Read every value below as a machine-learned estimate of what the stated method would give, not as a calculation or measurement. Some random noise has been added.

With surrogate HSE06, the binding energy for neutral defects (energy released on pairing) for a complex of Au replacing Si and La replacing Ge (Au_Si–La_Ge) in zinc-blende Si0.5Ge0.5 (alloy in an ordered configuration) is about 1.50 eV.
The surrogate r2SCAN functional places the relaxed work of separation (cost per unit area of detaching the film, with the impurity on the more favourable face) for an interface holding fluorine at a dose of 6.9e14 cm^-2 between Hf(0001) and ZrO2(210) (polar orthorhombic hafnia structure) (remark: not checked against measurements) at 0.7 J/m2.
The entry for the Na_i–Pt_i center in diamond-cubic Ge records the surrogate HSE06 complex binding energy for neutral pair from neutral constituents (isolated defects minus complex) as 1.20 eV.
The short answer is that the surrogate HSE06 pairing energy (neutral pair from neutral constituents, positive means attraction) for a defect pair of substitutional bismuth and substitutional tungsten in diamond (C) is about 3.89 eV.
System: Ga on Ti's site next to interstitial Mn in tetragonal SrTiO3 (I4/mcm); functional: surrogate HSE06; pair binding energy (neutral defects, positive means attraction): 3.17 eV.
Using surrogate HSE06, we find that the binding energy (positive if they attract) (between neutral defects) for Cu on B's site next to interstitial Al in h-BN (P63/mmc) is 8.7 eV.
